monoclinic Rb₂TaF₆ (C2/m) was studied in ML-HSE, where its optical dielectric constant equals 2.1. Within ML-HSE, monoclinic HgP₆ON₁₀ (C2/m) is found to have an optical dielectric constant of 4.2. monoclinic MgScInS₄ (P2₁/c) was studied in ML-r2SCAN and r2SCAN+rVV10, where its optical dielectric constant equals 6.2. cubic Fr₂RbInF₆ (Fm3̄m) was studied in ML-r2SCAN and HSE06, where its optical dielectric constant equals 2.2. K2HfSiO5 (Cmcm) was studied in ML-r²SCAN, where its electronic dielectric permittivity ε_el (r2SCAN meta-GGA) equals 3.0. Within ML-r²SCAN, rhombohedral Li₄BaAs₂ (R3̄m) is found to have an electronic dielectric permittivity ε_el (r2SCAN meta-GGA) of 7.5. Within ML-r²SCAN, rhombohedral Na₂ZrTeO₆ (R3) is found to have an optical dielectric constant of 3.4. rhombohedral MgAlPS (R3m) was studied in ML-HSE06, on the structure from r2SCAN, where its HSE06 electronic dielectric constant equals 5.2. Within ML-HSE, orthorhombic CaTi₂O₅ (Pbam) is found to have an optical dielectric constant of 4.5. Ba2CaBeAs2P2 (Cm) was studied in ML-HSE, where its optical dielectric constant equals 8. Within ML-r²SCAN, monoclinic LiCa₃LaMg₃SeS₇ (Pm) is found to have an electronic dielectric permittivity ε_el (r2SCAN meta-GGA) of 4.9. Within ML-PBEsol+U, double perovskite Sr₂YbNbO₆ is found to have an optical dielectric constant of 4.6.